# Values estimated by a neural network for possibly hypothetical materials (not calculations)

| Formula | Method | Free energy of grain boundary segregation [eV] |
|---|---|---|
| solid solution of zinc in aluminum at a temperature of 400 K | ML-r2SCAN | -0.16 |